Predictions of a model fitted to DFT for possibly hypothetical materials

crystal & symmetry & case & method & remark & result \\
\hline
Y$_3$Mg$_3$CoZn$_2$ & P$\bar{6}$2m & - & ML-r2SCAN & - & ω$_p$ 2.85 eV \\
spinel MgIn$_2$S$_4$(100)/cubic InP(100) junction & - & - & ML-r2SCAN+rVV10 & this method failed a lab check & work of separation per unit area 1.88 J m-2 \\
HgW$_4$S$_8$ & R$\bar{3}$m & - & ML-r2SCAN+rVV10 & without LO-TO splitting & highest phonon wavenumber at q = 0 (without LO–TO splitting) 436 cm^-1 \\
Si$_3$Ge$_3$TeIr & I$\bar{4}$m2 & (100) facet & ML-r2SCAN & - & specific surface energy 0.78 J m-2 \\
AcIr$_2$In$_2$ & P4/nmm & - & ML-r2SCAN+rVV10 & - & formation energy -0.54 eV per atom \\
Ca$_2$GdSbO$_6$ & Pc & (101) facet & ML-r2SCAN+rVV10 & - & ionization potential 4.83 eV \\
RbY$_5$Te$_8$ & C2/m & temperature: 300 & ML-r2SCAN & - & r2SCAN-BTE orientationally averaged lattice thermal conductivity at 300 K in the isotopically pure limit 0.78 W m-1 K-1 \\
YAlO$_3$(100)/Ru(0001) interface & - & - & ML-r2SCAN+rVV10 with HSE06 band edges & - & electron barrier height 3.41 eV \\
Ca8Pt2Cu & Cm & - & ML-r2SCAN & - & estimated energy band gap 0.00 eV \\
non-crystalline SiO$_2$–Ta$_2$O$_5$ (88.3 mol% SiO$_2$, 11.7 mol% Ta$_2$O$_5$) & - & - & ML-r2SCAN & a learned potential made the glass & ΔE$_f$ -2.93 eV per atom \\
Pb$_5$Bi$_4$Sn$_2$Te$_{13}$ & C2/c & - & ML-r2SCAN & - & optical dielectric constant 25.5 \\
Ca$_4$ZnSi$_2$N$_6$ & Fddd & substitutional Al on the Zn site (AlZn), in the growth limit that most favours this defect & ML-r2SCAN with HSE06 band edges & further charges may be stable & ΔH$_f$ (E$_F$ = E$_{VBM}$ + E$_g$/2) 0.79 eV \\
non-crystalline SiO$_2$–Na$_2$O (96.4 mol% SiO$_2$, 3.6 mol% Na$_2$O) & - & - & ML-r2SCAN & a learned potential made the glass & low-frequency dielectric constant 4.22 \\
non-crystalline SiO$_2$–Ta$_2$O$_5$–Al$_2$O$_3$ (79.5 mol% SiO$_2$, 12.7 mol% Ta$_2$O$_5$, 7.8 mol% Al$_2$O$_3$) & - & - & an ML model of a learned potential & - & volumetric mass density 3.24 g/cm^3 \\
crystalline MoZrC2 on amorphous HfO2 with 2 O/nm² between them & - & - & ML-r2SCAN & a learned potential made the glass & unrelaxed interfacial separation energy per unit area 3.39 J m-2 \\
TiZn$_2$InS$_4$ & I$\bar{4}$2m & Ti–Zn antisite pair, charge: 0 & ML-r2SCAN & - & total energy change on exchanging the positions of two nearby atoms 0.61 eV \\
junction between In$_x$Ga$_{1-x}$As (x = 0.1875) and InAs$_{1-x}$P$_x$ (x = 0.8125) (substrate: InAs(001)) & - & - & ML-HSE06 + SOC & this method failed a lab check & valence band step from InAs$_{0.1875}$P$_{0.8125}$ to In$_{0.1875}$Ga$_{0.8125}$As 0.47 eV \\
GeSi$_2$O$_6$ & C2/c & substitutional Br on the O site (BrO), in the growth limit that most favours this defect & ML-r2SCAN with HSE06 band edges & further charges may be stable & ΔH$_f$ (E$_F$ = E$_{VBM}$ + E$_g$/2) 1.82 eV \\
rock-salt ThP(100)/tetragonal TiAl$_3$(101) junction & - & - & ML-r2SCAN+rVV10 & this method failed a lab check & work of separation per unit area 2.08 J m-2 \\
Li4CdIn2GeTe2S6 & P2 & S vacancy & ML-HSE06 & further charges may be stable & charge-state transition level (0/1-) referenced to the VBM 2.27 eV \\
Tl(IO$_3$)(TeO$_4$) & P2$_1$ & - & ML-r2SCAN+rVV10 & - & modulus of rigidity (G) 21.1 GPa \\
non-crystalline Sc$_2$O$_3$-Al$_2$O$_3$-Ga$_2$O$_3$ (molar ratio 43:42:15) & - & - & ML-r2SCAN & a learned potential made the glass & ΔE$_f$ -3.20 eV per atom \\
CaLiVO$_4$ & P2$_1$/m & - & ML-r2SCAN & - & estimated energy band gap 4.17 eV \\
ScNb$_4$N$_4$ & I4/m & neutral N vacancy (VN), μ_N at the N-rich limit & ML-r2SCAN & - & E$_{form}$ 3.19 eV \\
LaScO$_3$(010)/W(110) interface & - & - & ML-r2SCAN+rVV10 & this method failed a lab check & interface separation energy 1.84 J m-2 \\
LaSi$_3$N & Cc & neutral N vacancy (VN), μ_N at the N-rich limit & ML-r2SCAN & - & E$_{form}$ 2.91 eV \\
Mo3Os on InGaAs2(110) & - & - & ML-r2SCAN with HSE06 band edges & this method failed a lab check & electron barrier height -0.15 eV \\
Ti$_2$ZrSe$_6$ & C2/c & - & ML-r2SCAN & - & formation energy -1.36 eV per atom \\
CsHIF & Cm & - & ML-r2SCAN+rVV10 & - & formation energy -1.72 eV per atom \\
Hf3ZrO8 & P-1 & Nb on Hf's site & ML-HSE06 & further charges may be stable & charge-state transition level (1+/0) referenced to the VBM 3.61 eV \\
TlZrSe$_2$ & P$\bar{3}$m1 & (0001) facet & an ML model of the study of adsorption in HSE06+D4 (starting from r2SCAN's structures) & - & adsorption energy ΔE_N calculated with HSE06+D4 1.36 eV \\
Nb2Ge2Te3 & P63/mmc & - & ML-r2SCAN+rVV10 & - & formation energy -0.40 eV per atom \\